Surrogate-model predictions

With ML-predicted r2SCAN+rVV10, we obtain for the CdGeAs2(100) [I-42d]/Al2O3(100) [C2/m] interface a work of separation of 0.27 J/m².
Calculations on the RbAlF4(001) [P4/mbm]/CaPtO3(110) [Cmcm] interface with ML-predicted r2SCAN+rVV10 yield a work of separation of 0.23 J/m².